a-Nb0.7Ti0.22Ta0.08O2.39 was studied in ML-r²SCAN with HSE06's shift (remark: a learned potential made the glass; this method failed a lab check), where its predicted Eg (Tauc) equals 4.13 eV.
Within ML-r²SCAN with HSE06's shift, amorphous Cr87Al9B4 oxide (remark: a learned potential made the glass; this method failed a lab check) is found to have a predicted Eg (Tauc) of 3.76 eV.
a-Ge0.66Si0.17Bi0.17O1.92 was studied in ML-r²SCAN with HSE06's shift (remark: a learned potential made the glass; this method failed a lab check), where its predicted Eg (Tauc) equals 4.79 eV.
Within ML-r²SCAN with HSE06's shift, amorphous Hf58Si35Ba7 oxide (remark: a learned potential made the glass; this method failed a lab check) is found to have a predicted Eg (Tauc) of 5.84 eV.
Within ML-r²SCAN with HSE06's shift, a-Al0.66Hf0.34O1.67 (remark: a learned potential made the glass; this method failed a lab check) is found to have a predicted Eg (Tauc) of 5.85 eV.
Within ML-r²SCAN with HSE06's shift, a-Sb0.56Te0.28S0.16 (remark: a learned potential made the glass; this method failed a lab check) is found to have a predicted Eg (Tauc) of 0.49 eV.
a-La0.61Hf0.26Ti0.13O1.7 was studied in ML-r²SCAN with HSE06's shift (remark: a learned potential made the glass; this method failed a lab check), where its predicted Eg (Tauc) equals 4.72 eV.
amorphous aluminum titanium oxynitride (Al0.77Ti0.23O1.341N0.183) was studied in ML-r²SCAN with HSE06's shift (remark: a learned potential made the glass; this method failed a lab check), where its predicted Eg (Tauc) equals 4.01 eV.
Within ML-r²SCAN with HSE06's shift, amorphous Sb29S63Se8 (remark: a learned potential made the glass; this method failed a lab check) is found to have a predicted Eg (Tauc) of 1.63 eV.
Within ML-r²SCAN with HSE06's shift, a-Ta0.52Ti0.34Sr0.14O2.12 (remark: a learned potential made the glass; this method failed a lab check) is found to have a predicted Eg (Tauc) of 4.34 eV.
Within ML-r²SCAN with HSE06's shift, amorphous Ga51Si20Sb7Te22 (remark: a learned potential made the glass; this method failed a lab check) is found to have a predicted Eg (Tauc) of 0.75 eV.
Within ML-r²SCAN with HSE06's shift, amorphous zirconium calcium oxynitride (Zr0.68Ca0.32O1.023N0.438) (remark: a learned potential made the glass; this method failed a lab check) is found to have a predicted Eg (Tauc) of 3.46 eV.